Compound; Theory; Remark; Separation work [J m-2]
ScAs(100) [Fm-3m] on La4Ti3O12(10-14) [R-3], fit 2; ML-r2SCAN+rVV10; this method failed a lab check; 1.03
Na(110) [Im-3m] on Cu2O(111) [Pn-3m]; ML-r2SCAN+rVV10; this method failed a lab check; 1.36
P6/mmm TaB2(10-12) on Cmcm ScGe(111); ML-r2SCAN+rVV10; this method failed a lab check; 3.01
Fm-3m Ag(111) on Fd-3m LaPt2(111); ML-r2SCAN+rVV10; this method failed a lab check; 2.36
P4/nmm HfSiS(001) on P63mc CdSe(0001)A; ML-r2SCAN+rVV10; this method failed a lab check; 0.36
TiAlN2(001) [P4/mmm] [rock salt (100)] on Cu2HgSiSe4(110) [Pmn21]; ML-r2SCAN+rVV10; this method failed a lab check; 1.20
CuTe(001) [Pmmn] on ZrRu(100) [Pm-3m], fit 4; ML-r2SCAN+rVV10; this method failed a lab check; 2.31
PtSb(10-10) [P63/mmc] on Sn(110) [I41/amd], fit 2; ML-r2SCAN+rVV10; this method failed a lab check; 1.26
NbP(101) [I41md] on TiB(001) [Pnma]; ML-r2SCAN+rVV10; this method failed a lab check; 4.13
NiGe(011) [Pnma] on MoS2(0001) [P63/mmc]; ML-r2SCAN+rVV10; this method failed a lab check; 0.52
P4/nmm LaOF(001) on I-42m Zr3GeO8(001); ML-r2SCAN+rVV10; this method failed a lab check; 2.15
VN(100) [Fm-3m] on CaTiSiO5(100) [P21/c]; ML-r2SCAN+rVV10; this method failed a lab check; 1.00
P4/nmm LaOF(100) on Pbcn MgTe2O5(001); ML-r2SCAN+rVV10; this method failed a lab check; 0.76
BaO(100) [Fm-3m] on Bi12SiO20(100) [I23]; ML-r2SCAN+rVV10; this method failed a lab check; 1.01
MgO(100) [Fm-3m] on PbSe(111) [Fm-3m], fit 3; ML-r2SCAN+rVV10; this method failed a lab check; 0.30
P213 RuSi(100) on Fm-3m Cu(111); ML-r2SCAN+rVV10; this method failed a lab check; 3.25
Mo2C(010) [Pbcn] on La2Hf2O7(110) [Fd-3m]; ML-r2SCAN+rVV10; this method failed a lab check; 1.37
Tb2O2Te(101) [I4/mmm] on InP(100) [F-43m], fit 2; ML-r2SCAN+rVV10; this method failed a lab check; 1.00
NaLuS2(10-14) [R-3m] on RbSmO2(0001) [R-3m]; ML-r2SCAN+rVV10; this method failed a lab check; 0.17
TaN(10-10) [P-62m] on Ba3P2O8(0001) [R-3m]; ML-r2SCAN+rVV10; this method failed a lab check; 1.38
DyNiSb(110) [F-43m] on CaZrO3(001) [Pnma]; ML-r2SCAN+rVV10; this method failed a lab check; 1.66
Fm-3m AgCl(100) on I-42d AgAlSe2(101); ML-r2SCAN+rVV10; this method failed a lab check; 0.68
R-3c Zr3O(0001) on Imma Ca3GeO(121); ML-r2SCAN+rVV10; this method failed a lab check; 1.63
P4/mmm NbRu(110) on Cmmm BiTi8O7(010); ML-r2SCAN+rVV10; this method failed a lab check; 3.15
Sb(0001) [R-3m] on ZrCl2(0001) [R3m]; ML-r2SCAN+rVV10; this method failed a lab check; 0.24
YSe(100) [Fm-3m] on Nb3S4(10-10) [P63/m]; ML-r2SCAN+rVV10; this method failed a lab check; 1.42
Zr(10-10) [P63/mmc] on CrB(111) [Cmcm]; ML-r2SCAN+rVV10; this method failed a lab check; 4.59
Pnma PbBr2(001) on Imma Ca3GeO(121); ML-r2SCAN+rVV10; this method failed a lab check; 1.20
Sr2Nb2O7(010) [Cmc21] on Ag(111) [Fm-3m], fit 3; ML-r2SCAN+rVV10; this method failed a lab check; 0.68
RbPrSe2(10-11) [R-3m] on C(111) [Fd-3m]; ML-r2SCAN+rVV10; this method failed a lab check; 1.48
SnO2(100) [P42/mnm] on InP(100) [F-43m]; ML-r2SCAN+rVV10; this method failed a lab check; 1.41
MoTe2(001) [P21/m] on WTe2(001) [Pmn21]; ML-r2SCAN+rVV10; this method failed a lab check; 0.30